# A fitted model's guesses for known or invented materials (not calculations)

We ran ML-r2SCAN, quasi-harmonic to first order on Ni$_3$RhGe$_6$ (I4/mmm) and found that its r2SCAN-calculated average linear thermal expansivity at T = 300 K is 14 ppm/K.

When La on Ca's site in CaSe (Fm-3m) (in the growth that favours it most) is calculated with ML-r2SCAN with HSE06 band edges (remark: further charges may be stable), the formation energy for E$_F$ in the middle of the band gap is -0.7 eV.

When the (100) surface of Mo3AlC (Pm-3m) is calculated with ML-r2SCAN, the surface energy is 2.0 J m-2.

When KPrO$_2$ (P6$_3$/mmc) is calculated with ML-r2SCAN, the high-frequency dielectric constant ε$_∞$ is 3.5.